## CoZnGe in Pmc21
ML-DFT (r2SCAN) results
largest site-resolved magnetic moment: 0.60 Bohr magnetons

## BaCr$_{2}$S$_{5}$Sn in #12
ML-DFT (r2SCAN) results
largest site-resolved magnetic moment: 2.91 Bohr magnetons

## Cu$_{5}$Fe$_{2}$Ga in #6
ML-DFT (r2SCAN) results
largest site-resolved magnetic moment: 2.83 Bohr magnetons

## Fe$_{4}$Ga$_{8}$Sr in #139
ML-DFT (r2SCAN) results
largest site-resolved magnetic moment: 2.42 Bohr magnetons

## RuV$_{6}$W$_{3}$ in #11
ML-DFT-PBEsol results
largest site-resolved magnetic moment: 0.303 Bohr magnetons

## Ge$_{2}$InNi$_{3}$ in #12
ML-DFT (r2SCAN) results
largest site-resolved magnetic moment: 0.223 Bohr magnetons

## K36VAg17Sb18 in P-1
ML-DFT (r2SCAN) results
largest site-resolved magnetic moment: 2.20 Bohr magnetons

## spinel MnO$_{4}$Rh$_{2}$
ML-DFT (r2SCAN) results
largest site-resolved magnetic moment: 4.0 Bohr magnetons